Throughout this document, values are a machine-learned model's estimates of what the named functional would produce, not calculations or measurements. Some random noise has been added.

With estimated r2SCAN, the work of separation (relaxed separated slabs minus the joined interface, per unit area, with the impurity on its preferred side) for an interface holding 6.3e14 atoms/cm² of Cl between Au(111) and Pt-ended PtCoO2(0001) (delafossite structure) (remark: not checked against measurements) is 0.3 J/m².
The work of adhesion (energy per area to part the interface into relaxed surfaces, leaving the impurity where the energy is lower) for TiN(001) bonded to MoSi2(001) (molybdenum disilicide structure) with 2.4 Cr atoms per square nanometre in between (remark: this method has passed no lab check, and failed one on pairs that react), according to estimated r2SCAN+rVV10, is about 2.3 J/m².
At the estimated r2SCAN level, the relaxed work of adhesion for the Au(001)/CaMoO4(001) (scheelite structure) stack with F at 1/4 monolayer coverage between the layers (remark: not checked against measurements) is about 0.5 J/m2.
Question: For the interface between Ni(111) and rock salt-type ZrN(110) containing a sheet density of 5.6e14 Mg atoms per cm² (remark: this method has passed no lab check, and failed one on pairs that react), what is the relaxed work of adhesion in estimated r2SCAN+rVV10? Answer: 3.21 J/m2.
For Na(110) on BaO(001) (rock salt structure) with S at an areal density of 5.7 nm^-2 trapped beneath the film (remark: not checked against measurements), we find the estimated r2SCAN work of adhesion (energy per area to part the interface into relaxed surfaces, leaving the impurity where the energy is lower) to be 0.2 J/m2.
